Estimates, from a fitted model

For each compound: ML-estimated bulk modulus [GPa]; ML-estimated formation enthalpy [eV/at.]; ML-estimated volume per atom [Å³/atom]; ML-estimated Debye temperature [K]
Ba₀.₄₂Ni₄Sb₈.₈Sn₃.₂ 78 -0.27 23.0 260
WCl₂O₂ 29.5 -1.63 20.8 210
CN₂ 86 0.44 8.61 750
RbSbO₂ 26.0 -1.65 21.0 200
Bi₂Te₁.₆₉B₀.₀₆Se₁.₁₉ 40.1 -0.22 31.3 160
CrB0.7455Fe0.2485 254 -0.37 9.22 770
OsC₂ 379 0.23 9.44 610
Ca2.12Mg0.987Fe0.01Mn0.002C0.881O6 98 -2.66 11.88 530